These calculated values have been blurred a little, so none is exact

| Compound | Space group | Case | Functional | Remark | Result |
|---|---|---|---|---|---|
| ZrO2 | P21/c | Si migration by the vacancy mechanism, monoclinic, on Zr's site, paired with a vacancy of Zr, charge -4 | approximate r2SCAN | - | migration barrier (within the (0 1 -1) plane) 4.19 eV |
| zinc-blende SiGe | - | vacancy on the silicon site paired with an O_i interstitial, an ordered alloy | approximate HSE06 | v_Si–O_i(0) can rearrange into a lower defect; v_Si–O_i(-1) can rearrange into a lower defect | thermodynamic charge transition level (0/-1) from the valence band 0.29 eV |
| 4H-SiC | - | phosphorus-on-carbon substitution paired with a vanadium-on-silicon substitution | approximate HSE | at or just beyond a band edge in HSE06 | transition level above valence band (0/-1) 3.08 eV |
| diamond cubic Si | Fd-3m | nearest-neighbour pair of substitutional Au on the Si site and an interstitial F atom | approximate HSE06 | - | binding energy for E_F pinned at mid-gap 0.98 eV |
| wurtzite ZnO | - | nearest-neighbor pair of a N atom occupying an O site and Cu substituting for Zn | approximate HSE06 | - | E(+2/0) − E_VBM 0.76 eV |
| cubic BAs | F-43m | C on As's site next to interstitial H | approximate HSE06 | - | binding energy (positive if they attract) (Fermi level at the valence band's top) 1.97 eV |
| HfZrO4 | Pc | interstitially diffusing Ag, q = +2, ordered ferroelectric, unpaired electrons: 1 | approximate HSE06 | - | hopping barrier for long-range diffusion (along [1 0 0]) 1.7 eV |
| monoclinic HfO2 | - | Ta substituting for Hf beside La substituting for Hf | approximate HSE06 | - | binding energy of the neutral pair 4.05 eV |
| β-Si3N4 | - | nearest-neighbor pair of oxygen at a nitrogen site and carbon replacing a nitrogen atom | approximate HSE06 | - | ε(+1/0) referenced to the valence band edge 1.49 eV |
| β-Ga2O3 | - | Al on Ga's site next to a vacancy of Ga | approximate HSE06 | Al_Ga–v_Ga(+1) can rearrange into a lower defect; Al_Ga–v_Ga can rearrange into a lower defect | +1/0 level relative to the VBM 0.82 eV |
| wurtzite GaN | - | As_N-Li_i pair | approximate HSE06 | - | ε(+2/+1) referenced to the valence band edge 0.58 eV |
| cubic BN | - | interstitial Br in the +1 charge state | approximate r2SCAN | - | activation energy for migration (in all three dimensions) 6.01 eV |